Estimated by a model fitted to DFT

At the surrogate r2SCAN+rVV10 level, P42/n Nb3Si(100) on I4/mmm MoSi2(001) shows a work of separation of 3.72 J/m². According to surrogate r2SCAN+rVV10, a TbAs(100)/HoTe(100) junction has a work of separation of 1.39 J/m². According to surrogate r2SCAN+rVV10, a Mg₂NF(001)/Cu₂ZnSnSe₄(100) junction has a work of separation of 0.37 J/m². At the surrogate r2SCAN+rVV10 level, a TiO(20-1)/TiRu(100) junction shows a work of separation of 3.54 J/m². According to surrogate r2SCAN+rVV10, TiB(210) with an Au(001) overlayer (remark: this method has passed no lab check, and failed one on pairs that react) has a work of separation of 3.22 J/m². At the surrogate r2SCAN+rVV10 level, ZrSiO₄(100) with a CuAu(101) overlayer (remark: this method failed a lab check: a work of adhesion's change between two substrates) shows a work of separation of 0.75 J/m². According to surrogate r2SCAN+rVV10, a ScPd₃(111)/CuAu₃(100) junction has a work of separation of 3.19 J/m². According to surrogate r2SCAN+rVV10, a TiN(100)/PtTe₂(0001) junction has a work of separation of 0.77 J/m².